Within ML-r2SCAN+rVV10, LiScSeS (R3m) is found to have a K_0 of 55 GPa.

Co5SiP2 (Amm2) was studied in ML-r2SCAN+rVV10, where its K_0 equals 234 GPa.

Within ML-r2SCAN+rVV10, SbAsSe3 (Pnma, #62) is found to have a K_0 of 29.4 GPa.

K2TlAgCl6 (P2_1/c, #14) was studied in ML-r2SCAN+rVV10, where its K_0 equals 30.3 GPa.

Ca8Ti8Fe11Mo2Pd10 (P4/mmm) was studied in ML-DFT-r2SCAN, where its K_0 equals 87 GPa.

Ti4Zn2In5 (P2/m) was studied in ML-DFT-PBEsol, where its K_0 equals 98 GPa.

NiPd3Cu2 (P4/mmm, #123) was studied in ML-DFT-r2SCAN, where its K_0 equals 178 GPa.

Within ML-DFT-r2SCAN, Sr5Mg15Ta8O40 (Pbcn) is found to have a K_0 of 136 GPa.